Estimates, from a fitted model

Columns: ML-estimated electron work function [eV]; ML-estimated volume per atom [Å³]; ML-estimated Debye characteristic temperature [kelvin]; ML-estimated energy of formation [eV/atom]
ScGaTe3 | 4.93 30.3 190 -0.92
EuSr3O | 2.59 34.8 190 -1.30
Hg11Ce | 4.16 23.8 99 -0.16
NiGeTe | 4.87 18.67 290 -0.28
ZrRb | 2.14 47.8 110 0.19
Cu0.9Sn0.1 | 4.55 12.77 310 -0.02
Ga0.3Mn0.7Se | 4.75 23.1 200 -0.81
GaCa2SiN | 2.93 19.94 430 -0.76
Ag4K6Te3S2 | 3.72 30.6 180 -0.91
CuBiAs2Se6 | 5.30 24.9 180 -0.19
Mo2SeO3 | 4.93 13.25 410 -1.71
NiAgCuO2 | 5.01 11.61 260 -0.75
As2Te2Se | 5.02 26.7 200 -0.08
CaO6 | 5.51 14.09 310 -0.84
Ce0.51Sr0.49B6 | 2.60 9.88 780 -0.50
Ag3PrCs6Br6Cl6 | 4.31 35.0 130 -1.83
Sb2GeSe4 | 5.32 25.6 200 -0.29
P4/mbm EuB4 | 3.29 10.90 610 -0.55
CrS2 | 5.07 16.58 380 -0.76
In0.2Ga0.8Sb | 4.52 29.6 250 -0.19
Y3Ge | 3.05 27.4 280 -0.62
Zn2As | 4.58 19.16 260 -0.17
As0.4P0.6 | 4.36 20.6 270 -0.03
Co3Cu6Sn2 | 4.67 12.97 320 -0.01
Im-3m Mg0.4Au0.6 | 4.23 17.26 210 -0.49
P4/mbm Tb2Mg0.85Ru0.15Ge2 | 3.60 22.0 320 -0.81
NbP2 | 5.03 15.59 600 -0.77
SmS0.06O5.8 | 5.39 15.26 260 -1.28
Ba0.2Pb0.8S | 4.30 27.4 200 -0.89
Sb1.94As0.06S3 | 5.12 24.4 210 -0.28
P4/n KAlH8N4 | 4.20 10.07 410 -0.51
SbMn3Te2 | 4.51 24.0 200 -0.42